## Ca3Sc2Sn3O12 in P-4c2
ML-DFT (r2SCAN) results
ε∞: 3.8

## Ho₃InO₆ in #36
ML-DFT (r2SCAN) results
ε∞: 4.1

## MoSBr in #216
ML-hybrid DFT (HSE06) results
ε∞: 7.1

## CsCu₂ICl₂ in #11
ML-hybrid DFT (HSE06) results
ε∞: 3.4

## CsDyW2O8 in I-4m2
ML-r²SCAN and HSE06 results
ε∞: 3.1

## RbPtO(PO₄) in #14
ML-hybrid DFT (HSE06) results
ε∞: 3.7

## RaSiO₃ in #161
ML-DFT (r2SCAN) results
ε∞: 3.0

## Cs₂Ca₂BiSb in #99
ML-DFT (r2SCAN) results
high-frequency dielectric constant ε∞ (r2SCAN): 5.9

## SrNb2O6 in P-31m
ML-hybrid DFT (HSE06) results
ε∞: 3.8

## Cs₂GeF₆ in #136
ML-DFT (r2SCAN) results
high-frequency dielectric constant ε∞ (r2SCAN): 2.1

## KTbTe₂ in #21
ML-hybrid DFT (HSE06) results
ε∞: 5.9

## K₃Ti₈VSb₂O₂₄ in #147
ML-r²SCAN+U and HSE06 results
ε∞: 3.7

## Ca₂AlVFeSi₃O₁₃ in #1
ML-hybrid DFT (HSE06) results
ε∞: 3.3

## LiNiIrF₆ in #163
ML-r²SCAN+U and HSE06 results
ε∞: 2.6

## fluor-buergerite (NaFe₃Al₆Si₆O₂₁(BO₃)₃F)
ML-hybrid DFT (HSE06) results
ε∞: 2.9

## SrCaCr₂O₈ in #119
ML-r²SCAN and r²SCAN+rVV10 results
ε∞: 3.4